# Output of a DFT surrogate for known or invented materials (not simulated directly)

When the (110) face of cubic MgCs₂Ge₄ [F4̄3m] is calculated with ML-r2SCAN+rVV10, the surface energy is 0.4 J/m².

We ran ML-r2SCAN meta-GGA on cubic NaK₂₀Ge₅O₄ [F4̄3m] and found that its plasma frequency is 1.3 eV.

We ran ML-HSE06+D3 on orthorhombic ClF₃ [Cmc2₁] and found that its predicted band gap is 4.8 eV.

We ran ML-r2SCAN meta-GGA on amorphous Y-Si-Ta-O (cation ratio Y:Si:Ta = 55:39:6) (remark: a learned potential made the glass) and found that its predicted gap with tail states is 4.4 eV.

We ran ML-r2SCAN meta-GGA on the (110) face of cubic Co₆Sc₁₂Te [Im3̄] and found that its work function is 3.5 eV.

We ran ML-r2SCAN meta-GGA on the (100) surface of NaCrSnO4 [Pmc21] (from the bulk band edges) and found that its ionization energy is 4.7 eV.

When KMgAlF6 [P42nm] (temperature: 300) is calculated with ML-r2SCAN meta-GGA, the mean lattice thermal conductivity with one isotope of each element at 300 K by the Boltzmann equation in r2SCAN is 3 W/(m K).

We ran ML-GGA-PBEsol on the (0001) face of hexagonal W₂YB₆ [P6/mmm] and found that its work function is 3.3 eV.